Neural-network predictions for real and hypothetical materials:

Within ML-r2SCAN, BaCu(SO3)2 (No. 12) (at 300 kelvin) is found to have a lattice thermal conductivity at a grain size of 100 nm of 1.39 W m⁻¹ K⁻¹.
Cs2Ga2Sb2O7 (P-3m1) (at 300 K) was studied in ML-r2SCAN, where its lattice thermal conductivity at a grain size of 100 nm equals 1.54 W m⁻¹ K⁻¹.
RaU(PO4)2 (No. 15) (at 300 kelvin) was studied in ML-r2SCAN+U, where its lattice thermal conductivity at a grain size of 100 nm equals 1.19 W m⁻¹ K⁻¹.
Within ML-r2SCAN, MgZn2SeO6 (No. 15) (at 300 kelvin) is found to have a lattice thermal conductivity at a grain size of 100 nm of 4.5 W m⁻¹ K⁻¹.
Li4Be3(AsO4)3Br (P-43n) (at 300 K) was studied in ML-r2SCAN, where its lattice thermal conductivity at a grain size of 100 nm equals 5.1 W m⁻¹ K⁻¹.
Ag2Ga2SiSe6 (No. 9) (at 300 kelvin) was studied in ML-r2SCAN, where its lattice thermal conductivity at a grain size of 100 nm equals 0.48 W m⁻¹ K⁻¹.
CuAlCrS4 (No. 74) (at 300 kelvin) was studied in ML-r2SCAN, where its lattice thermal conductivity at a grain size of 100 nm equals 5.1 W m⁻¹ K⁻¹.
Sc2CuSbSe2S3 (R3m) (at 300 K) was studied in ML-r2SCAN, where its lattice thermal conductivity at a grain size of 100 nm equals 1.35 W m⁻¹ K⁻¹.